SiIn₄As₃ (No. 5) by ML-GGA-PBEsol => phonon-limited resistivity at 300 K 62 μΩ cm